Neural-network predictions for materials that may not exist

* β-Al0.25In0.25Ga1.5O3/β-Al1.5In0.5O3 on β-Ga2O3(−201): an ML model of a dielectric-dependent hybrid + SOC (remark: this method failed a lab check) hole barrier from the first layer into the second 0.17 eV
* LaLuO₃/PbZrO₃ interface, coherently strained to (001)-oriented SrHf₀.₇₅Ti₀.₂₅O₃: an ML model of a dielectric-dependent hybrid + SOC (remark: this method failed a lab check) hole barrier from the first layer into the second -0.34 eV